Surrogate-model predictions

With ML-estimated HSE06, we obtain for Hf occupying one Ga site adjacent to a vacancy on the N sublattice in wurtzite GaN a binding energy (Fermi level at mid-gap) of -0.57 eV.

Calculations on the Si_Y-Zn_Y complex in cubic Y2O3 with ML-HSE06 yield a binding energy (positive if they attract) (Si_Y(+1) + Zn_Y(+1) → Si_Y–Zn_Y(+2)) of 0.99 eV.

With estimated HSE06, we obtain for Li replacing a Si atom paired with a Sn atom occupying a Si site in Si-I a binding energy (Fermi level at the valence band's top) of 0.75 eV.

Calculations on interstitial Li next to interstitial Li in zinc-blende ZnS with ML-estimated HSE06 yield a binding energy (positive if they attract) (Li_i(-1) + Li_i(+1) → Li_i–Li_i(0)) of 1.19 eV.